Surrogate-model predictions

Task: estimate the surrogate HSE06 result for mobile interstitial Pd [+4] in ZrO2 in P21/c (monoclinic).
Answer: long-range migration barrier 3.35 eV